Approximate values from a learned model for real and hypothetical materials

We ran ML-HSE06 + SOC on the junction between Al₀.₅₆₂₅Ga₀.₄₃₇₅As₀.₇₅P₀.₂₅ and In₀.₁₂₅Al₀.₈₇₅As₀.₄₃₇₅P₀.₅₆₂₅ on In₀.₁₈₇₅Ga₀.₈₁₂₅P(001) (remark: this method failed a lab check) and found that its electron barrier from the first layer into the second is -0.24 eV.

When Zn₂VNbO₇ (Pc, No. 7) is calculated with ML-r²SCAN, the static permittivity is 20.1.

When a neutral O monovacancy in Mg₃Co₂O₇ (Cmc2₁, No. 36) (O-rich chemical potentials) is calculated with ML-r2SCAN+U, the defect formation energy is 1.07 eV.

When SrYF₅ (C2/c, No. 15) is calculated with ML-r²SCAN, the mean electron mass is 1.43 electron masses.

When monolayer zirconium diselenide contacted by zirconium silicon telluride is calculated with ML-r2SCAN+rVV10 with HSE06 band edges (remark: this method failed a lab check), the electron barrier is 0.28 eV.

We ran ML-r2SCAN with HSE06 band edges on an Al-for-Si substitution in C2S (Ca₂SiO₄) (I4/mmm, No. 139) (in the growth regime where the defect forms most readily) (remark: further charges may be stable) and found that its formation energy with Fermi level in mid gap is -1.78 eV.

When magnetoplumbite-type lead hexaaluminate is calculated with ML-HSE06, the electronic permittivity is 3.28.

We ran ML-r²SCAN on Zr solute in Au at 500 K and found that its free energy of segregation to grain boundaries is -0.21 eV.

When the La₂GaSe(1 1 0) surface (P4/mmm, No. 123) is calculated with an ML model of the study of adsorption in HSE06 (starting from r2SCAN+rVV10's structures), the adsorption energy of O by HSE06 is -1.69 eV.

When NiZn(PO₄)₂ (P2₁/m, No. 11) is calculated with ML-r2SCAN+U, the mean electron mass is 2.8 electron masses.

We ran ML-r2SCAN+D3 on amorphous germanium-antimony-tellurium (24 at.% Ge, 16 at.% Sb and 60 at.% Te) (remark: a learned potential made the glass) and found that its formation energy is 0.03 eV/atom.

When CeTh₃Sn₃Mo₉O₃₂ (P1̄, No. 2) is calculated with ML-r²SCAN, the static permittivity is 23.7.

We ran ML-r2SCAN with HSE06 band edges on a film of Rh₃Se₈ on gallium arsenide (001) (remark: this method failed a lab check) and found that its electron barrier is 0.76 eV.

When Y₆Zr₃B₈F₂ (P1̄, No. 2) is calculated with ML-r2SCAN+rVV10, the shear modulus is 75 GPa.

When amorphous In62Nb25Fe13 oxide is calculated with ML-r²SCAN (remark: a learned potential made the glass), the static dielectric constant is 18.9.

We ran ML-r2SCAN+rVV10 on amorphous Zr₁₇.₇Sn₁₅.₇O₆₆.₇ (remark: a learned potential made the glass) and found that its Young's modulus is 132 GPa.

We ran ML-r2SCAN+rVV10 on the ordered Ba₀.₅Ca₀.₅Br₂(0 1 0) surface (P2/c, No. 13) and found that its ionization potential is 7.16 eV.

We ran ML-r2SCAN+rVV10 on Li₂ISr·H₂O (P2₁, No. 4) and found that its estimated band gap is 4.02 eV.

When KCuHfSe₃ (Pnma, No. 62) is calculated with ML-HSEsol, the electronic permittivity is 6.50.

When monolayer MoSSe (S side down) contacted by niobium diselenide is calculated with ML-r2SCAN+rVV10 with HSE06 band edges (remark: this method failed a lab check), the electron barrier is 1.18 eV.

We ran ML-r2SCAN+rVV10 on amorphous silicon-antimony-tellurium-sulfur (8 at.% Si, 20 at.% Sb, 61 at.% Te and 11 at.% S) (remark: a learned potential made the glass) and found that its density is 5.21 g/cm³.

We ran ML-HSEsol on Mg4Cd8Zn3BePo16 (I-4) and found that its estimated band gap is 0.82 eV.

We ran ML-r²SCAN on the TiGe₂N₄(0 1 0) surface (P2₁/m, No. 11) and found that its ionization potential is 5.73 eV.

We ran ML-HSE06 on La₃Al₅O₁₂ garnet and found that its electronic permittivity is 3.44.